ML estimates for real and hypothetical materials (not calculations):

ML-r2SCAN predicts that V$_{4}$Cr$_{5}$Ga$_{2}$Pd$_{8}$ (P4/mmm) has an estimated E$_{gap}$ of 0.00 eV.
ML-r2SCAN predicts that AgAu3I4 (P-43m) has a formation energy of -0.03 eV/atom.
ML-DD-RSH-CAM gives a Zr-on-Y substitution in LaY$_{3}$O$_{6}$ (C2) (remark: further charges may be stable) a (0/+) CTL above the VBM of 5.93 eV.
ML-r2SCAN gives Sc4Zn3Ir4Pt (Fd-3m) a formation energy of -0.83 eV/atom.
ML-r2SCAN predicts that Ni$_{2}$HfO$_{4}$ (Fd$\bar{3}$m) (remark: without LO-TO splitting) has a top zone-centre optical mode of 738 cm^-1.
ML-HSE06 + SOC gives Si0.46875Ge0.40625Sn0.125/Ge on Ge(110) (remark: this method failed a lab check) a conduction band step from the first layer to the second layer of 0.12 eV.
ML-r2SCAN+rVV10 predicts that Ta$_{2}$SrTe$_{4}$S$_{2}$ (C2/m) has a B$_{0}$ of 29.1 GPa.
ML-r2SCAN+U predicts that the (110) surface of Ni4Nb2O9 (Pbcn) has an E$_{surf}$ of 1.29 J m⁻².
ML-r2SCAN with HSE06 band edges predicts that RuSb on top of Ga$_{2}$AsSb(110) (remark: this method failed a lab check) has an n-type SBH of 0.20 eV.
ML-r2SCAN gives Pd$_{5}$AuH$_{2}$ (Pm) a shear modulus of 42.7 GPa.
ML-r2SCAN+rVV10 gives the (102) surface plane of MgSiAsP (I2$_{1}$2$_{1}$2$_{1}$) an E$_{surf}$ of 0.94 J m⁻².
ML-r2SCAN+rVV10 gives the (001) surface of KPbInO4 (P4322) an ionization potential (IP) of 4.75 eV.